Properties predicted by machine learning for possibly hypothetical materials.

ML-DFT (r2SCAN) run on In7Ni15Sn7Pt [Cmcm] finished: plasma energy ħω_p = 4.16 eV
ML-RPBE run on (10-11) Ra3Te2O9 surface [#194] finished: Ead of N using RPBE = 2.42 eV
ML-r²SCAN and r²SCAN+rVV10 run on Cs2Si3 [#69] finished: static dielectric constant = 9.3
ML-DFT (r2SCAN) run on amorphous Sr24Si20.5O36.6N18.9 (remark: a learned potential made the glass) finished: predicted Eg including tail states = 2.65 eV
ML-hybrid DFT (HSE06) run on ZnFe2GeN4 [#7] finished: predicted electronic band gap = 2.73 eV
ML-r²SCAN+rVV10 with HSE06 band edges run on hexagonal AlN(10-10)/cubic Si(111) interface finished: valence band offset ΔEv (positive if lower in Si) = -2.76 eV
ML-DFT (r2SCAN) run on NiAl/3C-SiC(001) Schottky junction finished: interfacial energy = 2.05 J/m²
ML-hybrid DFT (HSE06) run on Er2GeI2 [#164] (remark: 4f levels left out) finished: predicted electronic band gap = 0.40 eV
ML-r²SCAN+rVV10 run on (010) O8S9 surface [#13] finished: γ_surf = 0.16 J/m²
an ML model of a dielectric-dependent hybrid + SOC run on PbTiO3–LaAlO3 heterointerface, pseudomorphic on SrTiO3(001) (remark: this method failed a lab check) finished: valence band offset ΔEv (positive if lower in LaAlO3) = 1.17 eV
ML-DFT (r2SCAN) run on Si8AsC6N [#11] finished: bulk modulus = 187 GPa
ML-DFT (r2SCAN) run on fcc Zr, dilute Cu solute finished: heat of solution ΔH_sol from the pure element = 0.50 eV
ML-HSE06 + SOC run on Si1−xAux (x = 0.0625)–In0.1875Ga0.8125As0.4375P0.5625 heterointerface, pseudomorphic on GaAs(001) (remark: this method failed a lab check) finished: conduction band offset ΔEc (positive if lower in Si0.9375Au0.0625) = 0.66 eV
ML-r²SCAN+U run on Tl4CrO5 [#79] finished: predicted electronic band gap = 1.33 eV
ML-hybrid DFT (HSE06) run on BiSc3Te6 [P-3], (11-20) surface, from the bulk band edges finished: VBM depth below vacuum = 5.34 eV
ML-DFT (r2SCAN) run on Pt3Se4 [#227] finished: plasma energy ħω_p = 2.47 eV
ML-DFT (r2SCAN) run on Sc3RhS6 [#148] (remark: without LO-TO splitting) finished: highest Γ-point phonon frequency = 376 cm^-1
ML-DFT (r2SCAN) run on (010) Zn7Al3 surface [#38] finished: γ_surf = 0.74 J/m²
ML-DFT (r2SCAN) run on Sr4Zn5In2Ag [#65] finished: average linear thermal expansion coefficient at 300 K = 20.3 ppm/K
ML-DFT (r2SCAN) run on CaCF [#12] finished: shear modulus = 25.4 GPa
ML-r²SCAN+rVV10 run on (11-22) Fe5Pb3 surface [#193] finished: workfunction = 4.17 eV
ML-r²SCAN with hybrid band edges run on amorphous Al0.5Ta0.5O1.71N0.19 on GaN (remark: a learned potential made the glass; this method failed a lab check) finished: conduction-edge offset (Al0.5Ta0.5O1.71N0.19 relative to GaN) = 1.58 eV
ML-DFT (r2SCAN) run on Na2MgSnS4 [#111], neutral vacancy on the magnesium sublattice, under magnesium-rich conditions finished: formation energy E_f = 5.77 eV
ML-r²SCAN+rVV10 with HSE06 band edges run on monolayer PtS2 on NiTe2 (remark: this method failed a lab check) finished: n-type barrier height = 0.68 eV
ML-DFT (r2SCAN) run on Ca8Al3 [P-1], Al and Ca on each other's sites, charge: 0 finished: formation energy of a pair of neighbouring anti-site defects = 1.49 eV
ML-DFT (r2SCAN) run on Ba4As2Te [#122], 300 K finished: monoisotopic lattice thermal conductivity = 1.04 W/mK
ML-DFT (r2SCAN) run on Ba3V4GeO15 [#2] finished: formation energy from the elements = -2.82 eV/atom
ML-r²SCAN+rVV10 run on CsCu2Ag3As2Se8 [#15] (remark: without LO-TO splitting) finished: highest Γ-point phonon frequency = 271 cm^-1
ML-r²SCAN+rVV10 run on MoW2O9 [#38] finished: predicted electronic band gap = 1.54 eV
ML-HSE06 + SOC run on Zn0.0625Mg0.9375S0.75Se0.25–AlAs heterointerface, pseudomorphic on GaAs(001) (remark: this method failed a lab check) finished: valence band offset ΔEv (positive if lower in AlAs) = -1.82 eV
ML-r²SCAN+rVV10 run on Pd(100)/PdSe2 monolayer junction finished: work of separation without relaxation = 1.92 J/m²
ML-hybrid DFT (HSE06) run on InGaP2 [Pmc21], (010) surface, from the bulk band edges finished: VBM depth below vacuum = 5.47 eV